# Approximate values from a learned model for possibly hypothetical materials (not simulated directly)

| compound | symmetry | theory | work function [eV] |
|---|---|---|---|
| CrAsSb(001) | P4/nmm | ML-DFT (r2SCAN) | 4.86 |